At the ML model of a dielectric-dependent hybrid + spin-orbit coupling level, the SrZrxSn1−xO3 (x = 0.5)–KTaO3 heterointerface on a (001) YScO3 substrate (remark: this method failed a lab check) shows a conduction band step from the first layer to the second layer of -2.64 eV.

At the ML model of a dielectric-dependent hybrid + spin-orbit coupling level, the BaxSr1−xTiO3 (x = 0.5)–KTaO3 heterointerface on a (001) K0.5Na0.5NbO3 substrate (remark: this method failed a lab check) shows a conduction band step from the first layer to the second layer of 0.09 eV.

At the ML model of a dielectric-dependent hybrid + spin-orbit coupling level, the KNbO3–Ba0.5Ca0.5Hf0.75Ti0.25O3 heterointerface on a (001) Ba0.5Pb0.5TiO3 substrate (remark: this method failed a lab check) shows a conduction band step from the first layer to the second layer of 1.50 eV.

According to an ML model of a dielectric-dependent hybrid + spin-orbit coupling, the β-Ga2O3–β-Al0.75In0.5Ga0.75O3 heterointerface on a (010) β-Al0.25In0.25Ga1.5O3 substrate (remark: this method failed a lab check) has a conduction band step from the first layer to the second layer of 0.02 eV.

At the ML model of a dielectric-dependent hybrid + spin-orbit coupling level, the KTaO3–BaxSr1−xZrO3 (x = 0.5) heterointerface on a (001) NdScO3 substrate (remark: this method failed a lab check) shows a conduction band step from the first layer to the second layer of 1.53 eV.

At the ML model of a dielectric-dependent hybrid + spin-orbit coupling level, β-Al0.5In0.5GaO3/β-Al0.25Ga1.75O3 on β-AlGaO3(001) (remark: this method failed a lab check) shows a conduction band step from the first layer to the second layer of 0.35 eV.

According to an ML model of a dielectric-dependent hybrid + spin-orbit coupling, the PbHfO3–SrZrxHf1−xO3 (x = 0.75) heterointerface on a (001) CaZr0.5Ge0.5O3 substrate (remark: this method failed a lab check) has a conduction band step from the first layer to the second layer of 1.56 eV.

According to an ML model of a dielectric-dependent hybrid + spin-orbit coupling, BaTiO3/La0.5Bi0.5ScO3 on SrTiO3(001) (remark: this method failed a lab check) has a conduction band step from the first layer to the second layer of 1.29 eV.

At the ML model of a dielectric-dependent hybrid + spin-orbit coupling level, AgTa0.75Nb0.25O3/Ba0.5Pb0.5Hf0.25Ti0.75O3 on SrTiO3(001) (remark: this method failed a lab check) shows a conduction band step from the first layer to the second layer of -0.09 eV.

According to an ML model of a dielectric-dependent hybrid + spin-orbit coupling, La0.5Y0.5Al0.5Sc0.5O3/La0.5Y0.5Al0.25Sc0.75O3 on La0.5Y0.5Al0.5Sc0.5O3(001) (remark: this method failed a lab check) has a conduction band step from the first layer to the second layer of -0.11 eV.

At the ML model of a dielectric-dependent hybrid + spin-orbit coupling level, the CaxPb1−xHfO3 (x = 0.5)–BiGaO3 heterointerface on a (001) BaSnO3 substrate (remark: this method failed a lab check) shows a conduction band step from the first layer to the second layer of -1.73 eV.

At the ML model of a dielectric-dependent hybrid + spin-orbit coupling level, Y0.5Bi0.5InO3/KTa0.75Sb0.25O3 on LaInO3(001) (remark: this method failed a lab check) shows a conduction band step from the first layer to the second layer of -1.11 eV.